Machine-learning estimates (not first-principles results).

Calculations on Pmmn Cu3Sn(001) on Pm-3m KTaO3(110) with ML-r²SCAN+rVV10 with HSE06 band edges (remark: this method failed a lab check) yield an E_c − E_F at the interface of -0.17 eV.

With ML-r²SCAN+rVV10 with HSE06 band edges, we obtain for P4/mmm FePt(100) on F-43m InP(111)B (remark: this method failed a lab check) an E_c − E_F at the interface of 0.49 eV.

With ML-r²SCAN+rVV10 with HSE06 band edges, we obtain for rubidium chloride (110) (Fm-3m) covered by platinum manganese (110) (P4/mmm), lattice match 4 (remark: this method failed a lab check) an E_c − E_F at the interface of 2.16 eV.

With ML-r²SCAN+rVV10 with HSE06 band edges, we obtain for Pmmn RuB2(001) on I-4 Hg2GeSe4(001) (remark: this method failed a lab check) an E_c − E_F at the interface of 0.01 eV.

Calculations on Fm-3m Ag(100) on I-43d Bi4Si3O12(110) with ML-r²SCAN+rVV10 with HSE06 band edges (remark: this method failed a lab check) yield an E_c − E_F at the interface of 1.98 eV.

With ML-r²SCAN+rVV10 with HSE06 band edges, we obtain for Fm-3m TaN(100) on I41/a SrZnF4(001) (remark: this method failed a lab check) an E_c − E_F at the interface of 0.87 eV.

Calculations on Ca3AsN(100) (Pnma) covered by titanium nitride (100) (Fm-3m) with ML-r²SCAN+rVV10 with HSE06 band edges (remark: this method failed a lab check) yield an E_c − E_F at the interface of 1.18 eV.

With ML-r²SCAN+rVV10 with HSE06 band edges, we obtain for calcium metaborate (101) (Pbcn) covered by tantalum(110) (Im-3m) (remark: this method failed a lab check) an E_c − E_F at the interface of 2.35 eV.